Learned estimates of DFT results for possibly hypothetical materials

ordered Mg0.5Cd0.5S in R3m by ML-r²SCAN+rVV10 and r²SCAN -> stiffness matrix element C11 92 GPa
Ir2BiCr in Cmcm by ML-DFT-r2SCAN -> stiffness matrix element C11 204 GPa